- (01-12) Ge2Si5As surface (No. 164): ML-r²SCAN E_vac − E_VBM 4.98 eV
- Sc6CrRu5 (No. 191), V_{Sc} (q = 0), μ_Sc at the Sc-rich limit: ML-r²SCAN E_f 3.21 eV
- amorphous Zr0.84Ba0.1Ti0.06O1.9: ML-r2SCAN+rVV10 (remark: a learned potential made the glass) energy of formation -3.63 eV atom⁻¹
- amorphous Al2O3/InPt interface: ML-r²SCAN (remark: a learned potential made the glass; this method failed a lab check) Φm,eff 4.26 eV
- SrGdCrMnO6 (No. 3): ML-HSE predicted band gap 2.65 eV
- ScPdAs (P-62m), (0001) surface: ML-r²SCAN work function φ 3.54 eV
- In2Ga3AlAs6 (No. 31), Te_{As}: ML-r2SCAN with HSE06 band edges (remark: further charges may be stable) transition level ε(0/-1) measured from the VBM 1.48 eV
- La2Zn2Sn (Cmmm): ML-r²SCAN predicted band gap 0.00 eV
- amorphous Fe2O3 on single-layer MoS2: ML-r2SCAN with hybrid band edges (remark: a learned potential made the glass; this method failed a lab check) conduction band offset ΔEc (positive if lower in MoS2) 0.95 eV
- Li4Sm3Ge4 (No. 71): ML-r²SCAN ρ(300 K) 39.6 μΩ·cm
- CaLuAgTe3 (Pnma), Ca migration by the vacancy mechanism, charge: 1, path: the easiest: ML-r2SCAN+rVV10 on a learned potential's paths migration energy ΔEm 1.28 eV
- ErScO (R-3m): ML-HSE (remark: 4f levels left out) predicted band gap 0.00 eV
- amorphous Cu85Ge9Ca6 oxynitride with 45% N: ML-r2SCAN+rVV10 (remark: a learned potential made the glass) energy of formation -0.53 eV atom⁻¹
- RbNaPuS3 (No. 11), V_{S} (q = 0), μ_S at the S-rich limit: ML-r2SCAN+rVV10 E_f 2.17 eV
- Y2IrIn8 (No. 123): ML-r²SCAN bulk elastic modulus 73 GPa
- LiNbO3 (No. 161), Al_{O}: ML-HSE (remark: further charges may be stable) transition level ε(+1/0) measured from the VBM 4.27 eV